{"formula": "InCs2Sb2", "sg": "Cmcm", "xc": "ML-r2SCAN+rVV10", "valence-band hole effective mass [m_0]": 1.23}
{"formula": "Fe5InPt", "sg": "P4/mmm", "case": "Pt migration by the vacancy mechanism, path: the easiest", "xc": "ML-r2SCAN on a learned potential's paths", "migration energy [eV]": 1.85}
{"formula": "Zr2CaO4", "sg": "Cmcm", "xc": "ML-r²SCAN", "predicted energy gap [eV]": 0.00}
{"formula": "CaMn2O9P2", "sg": "C2", "case": "neutral missing phosphorus atom, P-rich", "xc": "ML-r2SCAN+U", "E_form [eV]": 11.47}
{"formula": "In0.875Ga0.125As–In0.1875Al0.8125As0.5625Sb0.4375 heterointerface, (001) orientation, at the in-plane lattice constant of In0.6875Ga0.3125As", "xc": "ML-HSE06 + SOC", "remark": "this method failed a lab check", "conduction band step from In0.875Ga0.125As to In0.1875Al0.8125As0.5625Sb0.4375 [eV]": 1.17}
{"formula": "Rh(100)/1L GeSe", "xc": "ML-r2SCAN+rVV10 with HSE06 band edges", "remark": "this method failed a lab check", "n-type SBH [eV]": 0.64}
{"formula": "cubic Ti3AlN(100) with an orthorhombic PbZrO3(001) overlayer", "xc": "ML-r2SCAN+rVV10", "remark": "this method failed a lab check", "ideal work of separation [J/m²]": 3.13}
{"formula": "melt-quenched amorphous Si0.76Y0.13Al0.11OxNy (N/(N+O) = 0.06)", "xc": "ML-r²SCAN", "remark": "a learned potential made the glass", "formation energy [eV atom⁻¹]": -2.90}